These calculated values have been blurred a little, so none is exact

1. wurtzite AlN (P63mc), Zn_Al-V_N pair: approximate HSE06 energy of the +1/0 transition below the conduction band bottom 4.19 eV
2. zinc-blende InP (F-43m), Cd_In-Mg_In complex: approximate HSE06 (remark: the host may rearrange around Cd_In–Mg_In(0)) transition level below conduction band (0/-1) 1.66 eV